Estimated by a model fitted to DFT

At the estimated HSE06 level, lutetium in place of one hafnium atom paired with tantalum substituting for hafnium in HfO2 [Pca21] (remark: shallow levels aren't counted) shows a +1/0 thermodynamic level (from VBM) of 0.42 eV. According to ML-estimated HSE06, K on Hf's site next to a vacancy of O in HfZrO4 [Pc] (an ordered alloy) (remark: shallow levels aren't counted) has a ε(-3/-5) − E_V of 5.5 eV. At the ML-predicted HSE06 level, a nearest-neighbor pair of Zn at a C site and C on the Si site in 4H-SiC (remark: shallow levels aren't counted) shows a ε(-1/-2) above the valence band maximum of 2.14 eV.